# Learned estimates of DFT results for possibly hypothetical materials

[an ML model of a learned potential] a-Si0.95Sc0.05O1.16N0.54: specific mass = 2.60 g/cm3